Values estimated by a neural network:

a Li3P(0001)/NbO2(100) stack was studied in ML-r2SCAN+rVV10 with HSE06 band edges, where its valence band offset ΔEv (positive if lower in NbO2) equals 0.3 eV. a BaHCl(001)/LiNbO2(0001) stack, coincidence cell 2 was studied in ML-r2SCAN+rVV10 with HSE06 band edges, where its valence band offset ΔEv (positive if lower in LiNbO2) equals -4.2 eV. Within ML-r2SCAN+rVV10 with HSE06 band edges, I4122 CdAs2(100) on Pnma Sr2Sn(100) is found to have a valence band offset ΔEv (positive if lower in Sr2Sn) of -0.7 eV. a SiSe2(010)/hexagonal CdSe(11-20) stack, coincidence cell 2 was studied in ML-r2SCAN+rVV10 with HSE06 band edges, where its valence band offset ΔEv (positive if lower in CdSe) equals -0.3 eV.